Neural-network predictions for materials that may not exist (not calculations)

Compound, Space group, Case, Method, Remark, Result
amorphous Nb43Pb36Hf21 oxide, -, -, ML-r2SCAN+rVV10, a learned potential made the glass, gravimetric density 6.78 g/cm3
CaPrNiAlO6, R3, "(02-21) face, from the bulk band edges", ML-HSE06, 4f levels left out, ionization potential 7.38 eV
"potassium tantalate–calcium zirconate heterointerface, pseudomorphic on KTaO3(001)", -, -, an ML model of a dielectric-dependent hybrid + SOC, this method failed a lab check, valence band step from CaZrO3 to KTaO3 0.27 eV
crystalline Pb3Cr/zirconia interface, -, -, ML-r2SCAN, a learned potential made the glass, W_sep (unrelaxed) 0.56 J/m²
Rb2GeF6, Fmmm, -, ML-r2SCAN, -, static ε_r 5.40
Cs2Li2BeAl2As4, Ibam, -, ML-r2SCAN+rVV10, -, hole mass 0.85 m₀
Sr2ZnAg5Ru, Pm, -, ML-r2SCAN, -, E_f -0.09 eV atom⁻¹
KSb(AsO4)2, P-3, -, ML-HSE06, -, estimated E_g 4.42 eV
CPd/alumina interface, -, -, ML-r2SCAN, a learned potential made the glass; this method failed a lab check, effective work function 4.53 eV
Gd2Si2O7, C2/m, -, ML-r2SCAN, -, average linear thermal expansivity at room temperature 1.8 ×10⁻⁶ K⁻¹
"AlP1−xSbx (x = 0.375)–AlP1−xSbx (x = 0.125) heterointerface, pseudomorphic on InP(001)", -, -, ML-HSE06 + SOC, this method failed a lab check, valence band step from AlP0.875Sb0.125 to AlP0.625Sb0.375 0.22 eV
"Si1−xGex (x = 0.15625)–Si1−xGex (x = 0.1875) heterointerface, pseudomorphic on Si0.78125Ge0.21875(001)", -, -, ML-HSE06 + SOC, this method failed a lab check, conduction band step from Si0.84375Ge0.15625 to Si0.8125Ge0.1875 0.03 eV